Calculated results with some random noise added

[approximate HSE06] 4H-SiC, complex of O on the C site and S replacing a C atom (remark: O_C–S_C(+4) may not be converged): binding energy (positive if they attract) (Fermi level at the valence band's top) = -1.76 eV
[approximate HSE06] wurtzite AlN, Ti_Al-Y_Al complex: energy gain upon Ti_Al(+1) + Y_Al(0) → Ti_Al–Y_Al(+1) = 0.13 eV